Neither calculated nor measured, every value below is a machine-learned model's estimate of what the named method would find. Some random noise has been added.

The ML-hybrid DFT (HSE06) result for the pair binding energy (positive = bound) for neutral pair from neutral constituents of Cr on C's site next to interstitial Fe in C (Fd-3m) is 4.90 eV.
What does ML-hybrid DFT (HSE06) give for the pair binding energy (neutral defects, energy released on pairing) of the Be–Cl complex ($\mathrm{Be_{Si}}$–$\mathrm{Cl_{i}}$) in hafnon (hafnium silicate)? about 3.8 eV.
ML-hybrid DFT (HSE06) | a pair made of Sn-site Ru and Sn-site La in rutile tin dioxide | binding energy for neutral defects (isolated defects minus complex) | 1.2 eV
Property: binding energy of the complex (neutral pair from neutral constituents, positive = bound); system: the Sc_Ga–Si_Sb pair in gallium(III) antimonide; ML-hybrid DFT (HSE06) value: 0.0 eV.
Going by ML-hybrid DFT (HSE06), the complex binding energy (neutral pair from neutral constituents, > 0 is attractive) for the vacancy-Cr pair (V_Hf–Cr_i) in m-hafnium oxide should be 10.82 eV.
In the ML-hybrid DFT (HSE06) description of a vacancy of Al next to Cl on O's site in α-Al2O3 (R-3c), the binding energy Eb (positive = bound) for neutral defects is 8.0 eV.
The binding energy for neutral defects (energy cost of separating the pair) obtained with ML-hybrid DFT (HSE06) for the Ni_In–B_Ga center in CuAu-I ordered InGaAs₂ (P4̄m2, #115, ordered mixed crystal) is -0.1 eV.
Using ML-hybrid DFT (HSE06), we find that the pair binding strength (energy by which the neutral pair lies below its separate neutral constituents) for the Zr-on-Mo substitution directly beside an extra Ag atom on the monolayer in single-layer MoS$_{2}$ is 2.3 eV.
At the ML-hybrid DFT (HSE06) level, the Eb (positive means attraction) for neutral pair from neutral constituents for the complex formed by a Na-for-Ca substitution and a H-for-F substitution in calcium difluoride (Fm-3m, No. 225) is 1.0 eV.
In ML-hybrid DFT (HSE06), the complex binding energy for neutral pair from neutral constituents (isolated defects minus complex) associated with the La(Zr)–Sc(i) complex in zircon-type ZrSiO4 is 6.4 eV.
The ML-hybrid DFT (HSE06) functional places the pairing energy (neutral defects, energy released on pairing) for a calcium substitutional on hafnium complexed with a carbon substitutional on oxygen in monoclinic HfO₂ (P2₁/c) at 1.74 eV.
The E<sub>bind</sub> for neutral pair from neutral constituents (energy released on pairing) for Cl on P's site next to Hf on Ga's site in zinc-blende GaP (F-43m), according to ML-hybrid DFT (HSE06), is about 0.4 eV.
The ML-hybrid DFT (HSE06) data give the binding energy of the complex (isolated defects minus complex) for neutral defects for the manganese-manganese pair (Mn_Zn–Mnᵢ) in ZnTe (zinc telluride) as 2.49 eV.
Our ML-hybrid DFT (HSE06) estimate of the binding energy (positive if they attract) (between neutral defects) for the fluorine–cobalt complex (Fᵢ–Co_C) in cubic diamond (C) is 2.60 eV.
ML-hybrid DFT (HSE06) | a silicon-on-oxygen substitution adjacent to an arsenic-on-lanthanum substitution in hexagonal lanthanum oxide (P-3m1) | binding energy Eb (neutral defects, > 0 is attractive) | about 5.4 eV
If ML-hybrid DFT (HSE06) is used for a F–Cl defect pair (F<sub>O</sub>–Cl<sub>i</sub>) in rhombohedral lanthanum aluminate (R-3c), the resulting association energy (neutral pair from neutral constituents, > 0 is attractive) is 4.4 eV.
Here the pairing energy (positive if bound) for neutral defects for S on O's site next to interstitial F in anatase TiO2 (I41/amd) is given by ML-hybrid DFT (HSE06) as 0.5 eV.
